Estimated by a model fitted to DFT

alpha-gallium(III) nitride, Sc-W pair (Sc_Ga–W_Ga) by ML-estimated DFT-HSE06 (remark: shallow levels aren't counted) -> Ec − ε(+/2+) 1.32 eV
beta-silicon nitride (P6_3/m, no. 176), C-Y pair (C_Si–Y_Si) by ML-predicted DFT-HSE06 (remark: shallow levels aren't counted) -> Ec − ε(3−/2−) 1.06 eV
tetragonal hafnium orthosilicate (I4_1/amd, no. 141), Al-Mg pair (Al_Hf–Mg_Si) by ML-predicted DFT-HSE06 (remark: shallow levels aren't counted) -> Ec − ε(−/0) 6.1 eV
3C-SiC (F-43m), vacancy of Si next to interstitial vanadium (V, which isn't a vacancy) by estimated DFT-HSE06 (remark: shallow levels aren't counted) -> Ec − ε(0/+) 0.94 eV
cubic diamond (carbon), Cu-Li pair (Cu_i–Li_i) by ML-predicted DFT-HSE06 (remark: shallow levels aren't counted) -> Ec − ε(0/+) 2.54 eV
zinc-blende aluminum arsenide, Cl-vacancy pair (Cl_As–V_As) by estimated DFT-HSE06 (remark: shallow levels aren't counted) -> Ec − ε(−/0) 0.33 eV
tetragonal STO (I4/mcm, no. 140), Zr-Cr pair (Zr_Ti–Cr_i) by ML-predicted DFT-HSE06 (remark: shallow levels aren't counted) -> Ec − ε(+/2+) 1.3 eV